Estimated by a model fitted to DFT

With ML-predicted r2SCAN+rVV10, we obtain for I4/mcm Cr5B3(101) on Pmn21 Cu2MgSiS4(010) (remark: this method failed a lab check: work of separation) an ideal work of separation (W_sep) of 2.18 J m⁻². With ML-predicted r2SCAN+rVV10, we obtain for a MgB2(10-11)/WSe2(0001) junction (remark: this method failed a lab check: work of separation) an ideal work of separation (W_sep) of 0.58 J m⁻². With ML-predicted r2SCAN+rVV10, we obtain for an YGe(001)/Zr5Si3(10-10) junction an ideal work of separation (W_sep) of 2.69 J m⁻². With ML-predicted r2SCAN+rVV10, we obtain for a Ti(0001)/Ba2BiSbO6(0001) junction (remark: this method failed a lab check: work of separation) an ideal work of separation (W_sep) of 3.15 J m⁻². Calculations on a PtSe2(0001)/hexagonal GaN(10-10) junction with ML-predicted r2SCAN+rVV10 (remark: this method failed a lab check: work of separation) yield an ideal work of separation (W_sep) of 0.53 J m⁻². With ML-predicted r2SCAN+rVV10, we obtain for LiYF4(101) covered by TiAl(101) (remark: this method failed a lab check: a work of adhesion's change between two substrates) a separation work of 0.7 J m⁻². With ML-predicted r2SCAN+rVV10, we obtain for P63/mmc Ru(10-11) on Pnma Fe3C(010) an ideal work of separation (W_sep) of 5.21 J m⁻². With ML-predicted r2SCAN+rVV10, we obtain for a Mn5Ge3(10-10)/BeSiN2(010) junction (remark: this method failed a lab check: work of separation) an ideal work of separation (W_sep) of 1.83 J m⁻². Calculations on an AgScO2(11-20)/FeAs2(010) junction with ML-predicted r2SCAN+rVV10 yield an ideal work of separation (W_sep) of 0.69 J m⁻². Calculations on a Cr3C(001)/HfB2(0001) junction with ML-predicted r2SCAN+rVV10 yield an ideal work of separation (W_sep) of 6.54 J m⁻². Calculations on an YB6(111)/Pt2B(10-10) junction with ML-predicted r2SCAN+rVV10 yield an ideal work of separation (W_sep) of 2.61 J m⁻². With ML-predicted r2SCAN+rVV10, we obtain for Cmcm Pd3Te2(010) on P4/mmm NbIr(110) an ideal work of separation (W_sep) of 3.23 J m⁻². Calculations on an YGe(001)/NbGa3(001) junction with ML-predicted r2SCAN+rVV10 yield an ideal work of separation (W_sep) of 2.13 J m⁻². Calculations on a TiAl(110)/MgPd(100) junction with ML-predicted r2SCAN+rVV10 yield an ideal work of separation (W_sep) of 3.5 J m⁻². With ML-predicted r2SCAN+rVV10, we obtain for a FeP2(010)/AgAlS2(101) junction an ideal work of separation (W_sep) of 1.03 J m⁻². With ML-predicted r2SCAN+rVV10, we obtain for MoSi2(001) covered by Sr(111) (remark: this method has passed no lab check, and failed one on pairs that react) a separation work of 2.23 J m⁻². With ML-predicted r2SCAN+rVV10, we obtain for Ir(001) on C-ended Ti3AlC(001) (antiperovskite structure) (remark: this method has passed no lab check, and failed one on pairs that react) a separation work of 5.27 J m⁻². With ML-predicted r2SCAN+rVV10, we obtain for N-terminated tungsten carbide-structured TaN(10−12) covered by Sn(100) (remark: this method has passed no lab check, and failed one on pairs that react) a separation work of 1.24 J m⁻². With ML-predicted r2SCAN+rVV10, we obtain for P-6m2 WC(10-11) on P42/nmc HfO2(101) (remark: this method failed a lab check: work of separation) an ideal work of separation (W_sep) of 2 J m⁻². With ML-predicted r2SCAN+rVV10, we obtain for an YbSi2(10-11)/Mn2Au(001) junction an ideal work of separation (W_sep) of 2.5 J m⁻². Calculations on P6322 Ni3N(11-21) on P-6m2 LiPd(10-11) with ML-predicted r2SCAN+rVV10 yield an ideal work of separation (W_sep) of 3.25 J m⁻². Calculations on Fd-3m LuIr2(100) on Cmc21 Ge2ON2(110) with ML-predicted r2SCAN+rVV10 (remark: this method failed a lab check: work of separation) yield an ideal work of separation (W_sep) of 3.8 J m⁻². With ML-predicted r2SCAN+rVV10, we obtain for Pm-3m YPt3(110) on P-6m2 MoP(10-10) an ideal work of separation (W_sep) of 3.68 J m⁻². With ML-predicted r2SCAN+rVV10, we obtain for a Nb2C(201)/VB(010) junction an ideal work of separation (W_sep) of 5.79 J m⁻².